formula; symmetry; case; theory; remark; result
ML bismuth selenide contacted by iridium ditelluride; -; -; ML-r2SCAN+rVV10; -; W_ad (unrelaxed) 0.29 J m-2
triclinic C10H13ClN4O3; P-1, No. 2; -; ML-hybrid DFT (HSE06); -; predicted E_g 3.76 eV
monoclinic C6H16N2O6P2Pb; C2/c, No. 15; -; ML-r2SCAN+rVV10; -; heat of formation -0.70 eV per atom
crystalline Y3TiN4 gate on hafnium oxide, interfacial oxygen 7 nm⁻²; -; -; ML-DFT (r2SCAN); "a learned potential made the glass; this method failed a lab check"; eWF 3.80 eV
ML zirconium nitride chloride contacted by tin(100); -; -; ML-r2SCAN+rVV10 with HSE06 band edges; this method failed a lab check; barrier height Φ_Bn 0.19 eV
K(110) on V2O5(001) (shcherbinaite structure); -; -; ML-r2SCAN+rVV10 with HSE06 band edges; -; barrier height Φ_Bn 0.35 eV
ML germanium selenide contacted by titanium carbide (100); -; -; ML-r2SCAN+rVV10 with HSE06 band edges; this method failed a lab check; barrier height Φ_Bn 1.25 eV
lead(100)/antimony(0001) interface, fit 2; -; -; ML-r2SCAN+rVV10; this method failed a lab check; W_sep 0.54 J m-2
TlHgSe2; P-3m1; -; ML-DFT-PBEsol; -; heat of formation -0.16 eV per atom
lithium phosphate (010) (lithiophosphate type)–Cu3Au(111) interface; -; -; ML-r2SCAN+rVV10; this method failed a lab check; W_sep 0.58 J m-2
film of lanthanum phosphide (100) on cubic gallium nitride (110); -; -; ML-r2SCAN+rVV10 with HSE06 band edges; -; hole barrier from the film into the substrate 1.86 eV
tetragonal MgZnNi3O8; I-4, No. 82; at 300 K; ML-r2SCAN+U; -; k_L (no isotope scattering) 20.6 W/m·K
monoclinic Ga2Ge2O7; C2/m, No. 12; -; ML-DFT (r2SCAN); without LO-TO splitting; highest phonon wavenumber at q = 0 (without LO–TO splitting) 1011 1/cm
amorphous Si-Y-Al-O-N (cation ratio Si:Y:Al = 75:18:7, N/(N+O) = 0.23); -; -; an ML model of a learned potential; -; specific mass 3.04 g/cm^3
amorphous Zn50Ge30Ga20 oxide; -; -; ML-r2SCAN+rVV10; a learned potential made the glass; elastic modulus (E) 85 GPa
ML palladium disulfide contacted by HfSiS; -; -; ML-r2SCAN+rVV10; -; W_ad (unrelaxed) 0.29 J m-2